Surrogate-model predictions

formula & method & remark & ideal work of separation [J m⁻²] \\
\hline
tetragonal CoPt(001)/tetragonal Zr$_3$Te(100) & ML-estimated r2SCAN+rVV10 & - & 3.86 \\
hexagonal Zn(0001)/orthorhombic Sc$_2$Te$_3$(001) & ML-estimated r2SCAN+rVV10 & this method failed a lab check: work of separation & 0.51 \\
B-type pentoxide-structured Nb$_2$O$_5$(110)/V(110) interface & ML-estimated r2SCAN+rVV10 & this method failed a lab check: a work of adhesion's change between two substrates & 3.11 \\
monoclinic MoO$_2$(10-1)/orthorhombic Ca$_2$SnO$_4$(010) & ML-estimated r2SCAN+rVV10 & this method failed a lab check: work of separation & 1.43 \\
cubic Pd(100)/cubic ZnGa$_2$O$_4$(100) & ML-estimated r2SCAN+rVV10 & this method failed a lab check: work of separation & 1.56 \\
orthorhombic SrHfO$_3$(010)/orthorhombic Sr$_2$In$_2$O$_5$(100) & ML-estimated r2SCAN+rVV10 & - & 2.17 \\
P-3m1 SiTe2(0001) on Cmc21 Rb2Se3(110) & ML-estimated r2SCAN+rVV10 & this method failed a lab check: work of separation & 0.3 \\
cubic ScAl$_3$(110)/cubic KH(100) & ML-estimated r2SCAN+rVV10 & this method failed a lab check: work of separation & 0.79 \\